Provenance: each value below was estimated by a machine-learned model emulating the named method, and none was calculated or measured. Some random noise has been added.

We report the ML-r2SCAN relaxed film-substrate work of separation for the Pt(111)-on-Al2SiO5(001) (andalusite structure) interface carrying H at 1/4 monolayer coverage (remark: not checked against measurements) as 0.7 J/m².
Entry for a single B adatom with an extra Sc atom on the monolayer as its nearest neighbour in monolayer MoS2: ML-HSE06 pairing energy (isolated neutral defects minus neutral pair, positive if bound) = about 3.4 eV.
Evaluating the defect-pair binding energy (all species neutral, positive for attraction) for an interstitial Hf atom and one vanadium atom in an interstitial position on neighbouring sites in α-Al2O3 with ML-HSE06 gives 1.0 eV.
The ML-r2SCAN data give the relaxed work of separation for C40-type TaSi2(11-21) coated with Al(111), with S impurities at 8.7e14 cm⁻² at the boundary (remark: not checked against measurements) as 0.74 J/m².
Entry for a film of Au(001) on FeB-type TiSi(110) with 1.1e15 S atoms per square centimetre at the interface (remark: not checked against measurements): ML-r2SCAN work of separation (relaxed separated slabs minus the joined interface, per unit area, with the impurity on its preferred side) = 0.1 J/m2.
As for the HfGe2/Si(110) interface with substitutional Te on the Si site (remark: an idealized interface), the segregation energy (negative when the best interface site is more stable than a site inside the semiconductor) with ML-r2SCAN comes out at -2.3 eV.
The ML-HSE06 data give the binding energy (cost of moving the two defects far apart, all species neutral) for fluorite CaF2 with a single vanadium interstitial sitting right next to C at a site normally held by F as about 6.7 eV.
For the binding energy for ZrSiO4 (I41/amd) with a single S interstitial sitting right next to the Ni interstitial (remark: all defects neutral), the ML-HSE06 value is about 4.1 eV.
The relaxed separation work (lower of the values for leaving the impurity on the film or on the substrate) for Cu(111) bonded to B-ended aluminium diboride-type NbB2(0001) with 2/3 ML of S in between (remark: this method has passed no lab check, and failed one on pairs that react), according to ML-r2SCAN+rVV10, is 0.8 J/m2.
In the case of the interface between Mg(0001) and TiB(101) (FeB structure) containing Cr at 5.2 atoms per nm² (remark: not checked against measurements), the interfacial work of separation (both surfaces relaxed, impurity retained by the one that binds it more strongly) from ML-r2SCAN is 2.5 J/m².
ML-HSE06 predicts the binding energy of the added interstitial for the Bi4V cluster in germanium after capturing one O atom in an interstitial position (remark: all defects neutral) to be 0.2 eV.
The ML-r2SCAN prediction for the dopant segregation energy of the ScCo/Si(110) interface with Sn at a site normally held by Si (remark: an idealized interface) is -0.41 eV.
ML-HSE06 predicts the defect-pair binding energy (all species neutral, positive for attraction) for Pt occupying one Sn site as a nearest neighbour of Bi substituting for O in SnO2 (P42/mnm) to be 2.0 eV.
